Estimates for ideal, clean interfaces

cubic Nb3Al2C(110) on top of rhombohedral RbErS2(0001) by ML-r2SCAN+rVV10 (remark: this method failed a lab check: work of separation) -> interface separation energy 0.41 J/m2
Pbcn W2C(010) on Pnnm RuAs2(001) by ML-r2SCAN+rVV10 (remark: this method failed a lab check: work of separation) -> interface separation energy 3.55 J/m2
cubic Ti3AlC(100) on top of rhombohedral KTbS2(10-14) by ML-r2SCAN+rVV10 (remark: this method failed a lab check: work of separation) -> interface separation energy 1.89 J/m2
cubic La(110) on top of hexagonal ZrB2(10-11) by ML-r2SCAN+rVV10 -> interface separation energy 2.77 J/m2
Pb(001) in contact with Sn-terminated SrSnO3(010) by ML-r2SCAN+rVV10 (remark: this method failed a lab check: a work of adhesion's change between two substrates) -> work of interfacial separation per unit area 0.91 J/m2
Ia-3 Dy2O3(110) on P-4m2 Ga2AsP(112) [zincblende (110)] by ML-r2SCAN+rVV10 -> interface separation energy 1.4 J/m2
orthorhombic CrB(111) on top of tetragonal HfH2(101) by ML-r2SCAN+rVV10 -> interface separation energy 3.27 J/m2
rhombohedral Ba2NF(0001) on top of orthorhombic GeSe(100) by ML-r2SCAN+rVV10 -> interface separation energy 0.45 J/m2
trigonal TiTe2(0001) on top of cubic BP(100) by ML-r2SCAN+rVV10 (remark: this method failed a lab check: work of separation) -> interface separation energy 0.91 J/m2
cubic Rh2P(100) on top of hexagonal CuS(0001) by ML-r2SCAN+rVV10 -> interface separation energy 2.61 J/m2
orthorhombic IrSi(101) on top of orthorhombic InBr(010) by ML-r2SCAN+rVV10 (remark: this method failed a lab check: work of separation) -> interface separation energy 0.9 J/m2
cubic Al(100) on top of hexagonal YCu5(10-10) by ML-r2SCAN+rVV10 -> interface separation energy 2.67 J/m2
cubic NbRh3(100) on top of tetragonal PbF4(001) by ML-r2SCAN+rVV10 (remark: this method failed a lab check: work of separation) -> interface separation energy 3.61 J/m2
I4/mcm Ta2Si(211) on R-3m B6As(10-11) by ML-r2SCAN+rVV10 (remark: this method failed a lab check: work of separation) -> interface separation energy 3.48 J/m2
cubic LaMg3(111) on top of hexagonal ZrB2(10-11) by ML-r2SCAN+rVV10 -> interface separation energy 2.72 J/m2
tetragonal YB4(110) on top of rhombohedral GaGeTe(0001) by ML-r2SCAN+rVV10 (remark: this method failed a lab check: work of separation) -> interface separation energy 0.98 J/m2
orthorhombic ThS2(100) on top of cubic SrZrO3(100) by ML-r2SCAN+rVV10 -> interface separation energy 0.54 J/m2
cubic Ge(110) on top of rhombohedral Ba3V2O8(01-12) by ML-r2SCAN+rVV10 -> interface separation energy 0.77 J/m2
cubic Y2C3(100) on top of orthorhombic SrSnO3(010) by ML-r2SCAN+rVV10 (remark: this method failed a lab check: work of separation) -> interface separation energy 3.11 J/m2
Fm-3m HoTe(100) on P42/mnm TiO2(100) by ML-r2SCAN+rVV10 (remark: this method failed a lab check: work of separation) -> interface separation energy 1.07 J/m2
orthorhombic CuTe(001) on top of tetragonal ZnF2(110) by ML-r2SCAN+rVV10 (remark: this method failed a lab check: work of separation) -> interface separation energy 0.27 J/m2
Pbcn W2C(010) on P63/mmc Nb2GaC(0001) by ML-r2SCAN+rVV10 -> interface separation energy 5.37 J/m2
cubic TiC(100) on top of cubic Y2Ti2O7(100) by ML-r2SCAN+rVV10 (remark: this method failed a lab check: work of separation) -> interface separation energy 0.96 J/m2
rhombohedral KYS2(0001) on top of cubic Ge(100) by ML-r2SCAN+rVV10 -> interface separation energy 0.3 J/m2
Im-3m Li(110) on Pnma HfSi(001) by ML-r2SCAN+rVV10 -> interface separation energy 1.97 J/m2
Pnma GdAlO3(100) on I4/mmm Na3PaF8(110) by ML-r2SCAN+rVV10 -> interface separation energy 0.95 J/m2
K(110) on ZnTiO3(10−14) (ilmenite structure) by ML-r2SCAN+rVV10 (remark: this method failed a lab check: a work of adhesion's change between two substrates) -> work of interfacial separation per unit area 0.93 J/m2
tetragonal In(101) on top of tetragonal NbP(103) by ML-r2SCAN+rVV10 -> interface separation energy 1.43 J/m2
tetragonal FeNi(100) on top of orthorhombic AlGaN2(100) [wurtzite (11-20)] by ML-r2SCAN+rVV10 (remark: this method failed a lab check: work of separation) -> interface separation energy 2.27 J/m2
hexagonal Cr2AlC(10-10) on top of hexagonal PtSn(10-10) by ML-r2SCAN+rVV10 -> interface separation energy 1.67 J/m2
cubic LuIr2(100) on top of orthorhombic ZnSiN2(010) by ML-r2SCAN+rVV10 (remark: this method failed a lab check: work of separation) -> interface separation energy 2.88 J/m2
cubic AuZn(110) on top of tetragonal BaHBr(001) by ML-r2SCAN+rVV10 (remark: this method failed a lab check: work of separation) -> interface separation energy 0.49 J/m2